Properties predicted by machine learning for possibly hypothetical materials (not calculations).

| crystal | space group | functional | remark | result |
|---|---|---|---|---|
| indium bismuth antimonide In7Bi5Sb | Amm2 | ML-r2SCAN+rVV10 | - | predicted band gap 0.00 eV |
| amorphous Si95Ti5 oxynitride with 21% N | - | ML-r2SCAN meta-GGA | a learned potential made the glass | formation energy -2.45 eV/atom |